Rough figures, taken from calculations and perturbed at random.

Note on the interface of Si0.5Ge0.5 on Si(001) (remark: the alloy is an ordered stand-in): conduction band lineup (Si0.5Ge0.5 measured from Si) with approximate r²SCAN is -0.05 eV.
If approximate r2SCAN+rVV10 is used for cubic SrSe(100) grown on trigonal Te(10-10), the resulting work of interfacial separation is about 0.35 J/m².
For reference, the approximate HSE06 energy at the top of the highest solute-atom jump for zinc-vacancy-assisted migration of zinc-site copper in ZnTe (-2 charge state, unpaired electrons: 1) (remark: At the lowest form or the saddle a carrier is only weakly bound, and spreads over much of the supercell) is about 0.8 eV.
For C on N's site next to a vacancy of Al in wurtzite AlN (P63mc) (remark: C_N–v_Al(-4) may not be converged; C_N–v_Al can rearrange into a lower defect), the lowest obtained energy ΔE_min at 3.64 Å defect spacing and charge -4, measured from the closest-pair configuration at the approximate r²SCAN level of theory is -0.66 eV.
Approximate r²SCAN metastable charge-state transition level (+3/+2) referenced to the VBM for carbon on the oxygen site paired with carbon on the oxygen site in sapphire (Al2O3) (remark: a level of C_O–C_O may be missing): about -0.24 eV.
Using approximate r2SCAN+rVV10 with HSE06 band edges, we find that the valence band lineup (GaTe measured from Bi2Te2Se) for a bilayer with Bi2Te2Se on top of GaTe (remark: this method failed a lab check: barrier for holes) is about -0.40 eV.
Entry for germanium on the silicon site paired with a hydrogen interstitial in quartz (SiO2) (P3221, no. 154): approximate r²SCAN pairing energy for Ge_Si⁰ + H_i⁺¹ → (Ge_Si–H_i)⁺¹ (energy cost of separating the pair) = -0.38 eV.
With approximate r2SCAN+rVV10 with HSE06 band edges, the Schottky barrier height for electrons for P4/mmm TiAlN2(001) [rock salt (100)] on F-43m AlSb(100) (remark: this method failed a lab check: a barrier's change between two metals on one substrate) is 0.60 eV.
At the approximate r2SCAN+rVV10 with HSE06 band edges level, the conduction band lineup (ZnTe measured from CaO) for cubic CaO(100) covered by cubic ZnTe(110) is -1.4 eV.
With exchange and correlation described by approximate HSE06, the pairing energy for neutral pair from neutral constituents (energy cost of separating the pair) for tantalum on the tungsten site paired with a tungsten vacancy in 2H-WSe2 is 0.8 eV.
The predicted E(solute at interface) − E(solute in bulk In0.5Ga0.5As) for Se substituting for As or P at the In0.5Ga0.5As/InP(001) interface (2D concentration of 1.43×10¹⁴ atoms per cm²), using approximate r²SCAN, is -0.06 eV.
Approximate r²SCAN | zirconium-vacancy-assisted migration of zirconium-site tin in monoclinic ZrO2 (P21/c, no. 14, -4 charge state) | upper bound on the migration barrier in the (1 0 0) plane | about 2.82 eV
For diffusion of interstitial vanadium in 4H-SiC (P63mc, no. 186, +2 charge state, unpaired electrons: 3), we find the approximate HSE06 ΔEm for migration in the (0 0 1) plane to be about 3.1 eV.
[approximate HSE06] The pairing energy for EF at the CBM (energy cost of separating the pair) for silicon on the gallium site paired with a hydrogen interstitial in β-Ga2O3 (C2/m, no. 12) is 0.0 eV.
The short answer is that the approximate r²SCAN lowest obtained energy ΔE_min at 4.47 Å defect spacing and charge -1, measured from the closest-pair configuration for hafnium on the zirconium site paired with nitrogen on the oxygen site in monoclinic ZrO2 (P21/c, no. 14) is about 0.10 eV.
Method: approximate HSE06; property: metastable charge-state transition level (−2/−3) under the CBM; structure: lanthanum on the hafnium site paired with an oxygen vacancy in ferroelectric orthorhombic HfO2; value: about 1.19 eV.
